At the ML-r2SCAN+rVV10 level, Sc (0001)/NaTaO3 (001) (orthorhombic perovskite type) (remark: this method failed a lab check) shows a work of separation of 2.64 J m-2.

According to ML-r2SCAN+rVV10, Bi(0001) on Ti5Si3(10−10) (Mn5Si3 structure) (remark: this method failed a lab check) has a work of separation of 1.27 J m-2.

According to ML-r2SCAN+rVV10, V (110)/YPO4 (100) (zircon type) (remark: this method failed a lab check) has a work of separation of 1.26 J m-2.

At the ML-r2SCAN+rVV10 level, Pt3Sn(111) on CaWO4(112) (scheelite structure) (remark: this method failed a lab check) shows a work of separation of 0.60 J m-2.

At the ML-r2SCAN+rVV10 level, Rh (001)/B-ended Ta2B (001) (CuAl2 type) (remark: this method failed a lab check) shows a work of separation of 5.72 J m-2.

At the ML-r2SCAN+rVV10 level, Sr (111)/AlF3 (01−12) (rhombohedral trifluoride type) (remark: this method failed a lab check) shows a work of separation of 1.19 J m-2.

According to ML-r2SCAN+rVV10, Be (0001)/Ni2Si (210) (Co2Si type) (remark: this method failed a lab check) has a work of separation of 3.37 J m-2.

According to ML-r2SCAN+rVV10, Cd (0001)/N-ended TaN (0001) (tungsten carbide structure) (remark: this method failed a lab check) has a work of separation of 1.66 J m-2.